# Estimates from a network trained on simulations for materials that may not exist (not simulated directly)

ML-r²SCAN gives the (001) surface of SrGe2Al2 in P4/nmm an E_surf of 0.68 J/m^2.
ML-r²SCAN gives the (100) face of Be7SiN6 in P-4m2 an E_surf of 2.19 J/m^2.
ML-r²SCAN predicts that the (310) face of Tb4Mg6Cd5Te3S14 in Cmc2_1 has an E_surf of 0.55 J/m^2.
ML-r²SCAN gives the (11-20) face of lithium zirconium nitride (Li2Zr3N4) in P3m1 an E_surf of 1.78 J/m^2.
ML-r²SCAN gives the (110) face of zirconium gold carbide (Zr6AuC4) in Fmm2 an E_surf of 1.93 J/m^2.
ML-r²SCAN gives the (311) face of CrNi2Pt2 intermetallic in Cmmm an E_surf of 1.96 J/m^2.
ML-r²SCAN gives the (0001) surface of Pd2Ga4C5 in R-3m an E_surf of 0.65 J/m^2.
ML-r²SCAN predicts that the (011) face of Mg2Ta6MoAl3 intermetallic in Cccm has an E_surf of 1.99 J/m^2.
ML-r²SCAN gives the (310) face of Sc5SiS4 in I4/m an E_surf of 0.70 J/m^2.
ML-r²SCAN gives the (103) face of Ta10Nb9In3Ga4Pt5 in I4/mmm an E_surf of 2.19 J/m^2.
ML-r²SCAN gives the (10-12) face of BaAu4Pd6 intermetallic in P-6m2 an E_surf of 1.19 J/m^2.
ML-r²SCAN gives the (101) face of aluminum vanadium oxide (Al2V3O8) in Cmce an E_surf of 1.49 J/m^2.
ML-r²SCAN predicts that the (105) face of Mg5RhPt6 intermetallic in Immm has an E_surf of 1.59 J/m^2.
ML-r²SCAN predicts that the (100) face of yttrium copper sulfide (Y2CuS4) in Fd-3m has an E_surf of 0.53 J/m^2.
ML-r²SCAN gives the (131) face of lanthanum tantalum oxide (LaTa7O19) in Amm2 an E_surf of 1.13 J/m^2.
ML-r²SCAN+rVV10 predicts that the (116) surface of CaPt2Si2 in I4/mmm has an E_surf of 1.36 J/m^2.